Machine-learning estimates, not calculations

Compound & System & Functional & Defect-pair binding energy for In_Hf(-1) + v_Hf(-2) → In_Hf–v_Hf(-3) [eV] \\
\hline
monoclinic HfO2 & vacant Hf site adjacent to a single In atom replacing Hf & ML-estimated HSE06 & 0.08 \\